# Approximate values from a learned model for materials that may not exist (not simulated directly)

TaAl3/c-BN(001) Schottky contact by ML-r2SCAN with HSE06 band edges (remark: this method failed a lab check) -> electron barrier height 2.99 eV
TaV2/SiGe(001) Schottky contact by ML-r2SCAN with HSE06 band edges (remark: this method failed a lab check) -> electron barrier height 0.61 eV
V3B2/diamond(111) Schottky contact by ML-r2SCAN with HSE06 band edges (remark: this method failed a lab check) -> electron barrier height 4.05 eV
HfPd3/SiGe(110) Schottky contact by ML-r2SCAN with HSE06 band edges (remark: this method failed a lab check) -> electron barrier height 0.69 eV
Rh2Si/GaN(0001) Schottky contact by ML-r2SCAN with HSE06 band edges (remark: this method failed a lab check) -> electron barrier height 1.22 eV
PtSb/β-Ga2O3(100) Schottky contact by ML-r2SCAN with HSE06 band edges (remark: this method failed a lab check) -> electron barrier height 0.96 eV
TaB/AlGaSb2(001) Schottky contact by ML-r2SCAN with HSE06 band edges (remark: this method failed a lab check) -> electron barrier height 0.55 eV
TiB2/GaN(10-10) Schottky contact by ML-r2SCAN with HSE06 band edges (remark: this method failed a lab check) -> electron barrier height 0.79 eV
Mg5Ga2/O-terminated diamond(110) Schottky contact by ML-r2SCAN with HSE06 band edges (remark: this method failed a lab check) -> electron barrier height 3.54 eV
Pt3Sn/InGaP2(110) Schottky contact by ML-r2SCAN with HSE06 band edges (remark: this method failed a lab check) -> electron barrier height 0.89 eV
ZrNi2Ga/β-Ga2O3(010) Schottky contact by ML-r2SCAN with HSE06 band edges (remark: this method failed a lab check) -> electron barrier height 0.22 eV
Ta2B on Si(111), with segregated C by ML-r2SCAN with HSE06 band edges (remark: this method failed a lab check) -> electron barrier height 0.51 eV